Estimated by a model fitted to DFT

formula, symmetry, case, theory, result
monoclinic ZrO2, P21/c, Si on O's site next to interstitial O, surrogate HSE06, Eb (positive means attraction) for Si(O)²⁺ + O(i)²⁻ ⇌ (Si(O)–O(i))⁰ 3.02 eV
monoclinic HfO2, P21/c, vacancy of Hf next to interstitial N, ML-HSE06, Eb (positive means attraction) for v(Hf)²⁻ + N(i)⁺ ⇌ (v(Hf)–N(i))⁻ 4.72 eV
alpha-Al2O3, -, boron at the aluminum position next to interstitial oxygen (B(Al)–O(i)), ML-predicted HSE06, Eb (positive means attraction) for neutral defects 0.95 eV
GaAs, -, hafnium at the gallium position next to a missing gallium atom (Hf(Ga)–v(Ga)), surrogate HSE06, Eb (positive means attraction) for EF at midgap 1.04 eV
romarchite (SnO), -, arsenic at the oxygen position next to indium at the tin position (As(O)–In(Sn)), ML-HSE06, Eb (positive means attraction) for As(O)⁻ + In(Sn)⁻ + 2 h⁺ ⇌ (As(O)–In(Sn))⁰ 0.48 eV
4H-SiC, -, chlorine at an interstitial site next to copper at an interstitial site (Cl(i)–Cu(i)), ML-HSE06, Eb (positive means attraction) for Cl(i)⁻ + Cu(i)⁻ ⇌ (Cl(i)–Cu(i))²⁻ 0.31 eV
rutile TiO2, P42/mnm, K on Ti's site next to Si on Ti's site, ML-predicted HSE06, Eb (positive means attraction) for K(Ti)⁰ + Si(Ti)⁰ ⇌ (K(Ti)–Si(Ti))⁰ 0.78 eV
Si, -, substitutional selenium next to lithium at an interstitial site (Se(Si)–Li(i)), surrogate HSE06, Eb (positive means attraction) for EF at the CBM 0.54 eV
GaN, -, gallium-on-nitrogen antisite defect next to yttrium at the gallium position (Ga(N)–Y(Ga)), ML-HSE06, Eb (positive means attraction) for neutral defects 0.1 eV
beta-Ga2O3, -, missing oxygen atom next to carbon at an interstitial site (v(O)–C(i)), estimated HSE06, Eb (positive means attraction) for neutral defects 1.09 eV
ordered Hf0.5Zr0.5O2, "Pc, #7", "missing oxygen atom next to sodium at an interstitial site (v(O)–Na(i)), an ordered alloy", estimated HSE06, Eb (positive means attraction) for v(O)²⁻ + Na(i)⁺ ⇌ (v(O)–Na(i))⁻ 1.37 eV
ZnSe, -, indium at the zinc position next to rhenium at the zinc position (In(Zn)–Re(Zn)), surrogate HSE06, Eb (positive means attraction) for In(Zn)⁺ + Re(Zn)⁻ ⇌ (In(Zn)–Re(Zn))⁰ 0.45 eV
beta-Si3N4, -, carbon at the silicon position next to sulfur at the nitrogen position (C(Si)–S(N)), estimated HSE06, Eb (positive means attraction) for C(Si)⁰ + S(N)⁺ ⇌ (C(Si)–S(N))⁺ 1.84 eV
ceria (CeO2), -, tin at the cerium position next to carbon at an interstitial site (Sn(Ce)–C(i)), surrogate HSE06, Eb (positive means attraction) for Sn(Ce)⁰ + C(i)²⁺ ⇌ (Sn(Ce)–C(i))²⁺ 1.25 eV
InP, -, boron at the indium position next to beryllium at the indium position (B(In)–Be(In)), ML-HSE06, Eb (positive means attraction) for B(In)⁰ + Be(In)⁻ ⇌ (B(In)–Be(In))⁻ -0.16 eV
ZnO, -, missing oxygen atom next to lithium at an interstitial site (v(O)–Li(i)), ML-predicted HSE06, Eb (positive means attraction) for EF at midgap -0.63 eV